Estimates, from a fitted model

# ML-estimated band gap [eV]; ML-estimated average volume per atom [Å³]; ML-estimated total thermal conductivity [W/(m K)]
As2 K1 S7 Sb1 Zn1: 2.12, 24.8, 0.82
cesium vanadium copper oxide (CsVCuO4): 1.86, 16.83, 1.79
La0.25Gd0.75Al3B4O12: 6.95, 9.17, 6.8
Al5 P3 Se3: 2.33, 22.2, 5.6
Cs4 Mg1 Se6 Si2: 2.99, 34.5, 0.494
nickel copper iron oxide (Ni0.0462Cu0.4668Fe2.462O4): 1.48, 10.38, 6.0
NaTbSe2: 2.96, 25.8, 2.53
Ba6Al4B14O6.6S26.4: 3.62, 20.9, 1.53
CuSbPbS2.31Se0.69: 1.12, 23.5, 0.53
aluminum gallium arsenide (Al0.9Ga0.1As): 2.25, 22.6, 22.4
barium zirconium selenide (BaZr2Se5): 1.23, 26.5, 0.96
barium tantalum niobium oxide (Ba1.88Ta12Nb3O32): 0.25, 12.50, 2.25
GaTe0.48Se0.52: 1.69, 26.9, 7.7
Y0.3Ho0.7N: 1.71, 14.38, 6.3
strontium calcium tin sulfide (SrCaSnS4): 2.59, 26.0, 1.29
Ag1 Ba4 Cl1 Ge3 S10: 2.77, 26.5, 0.61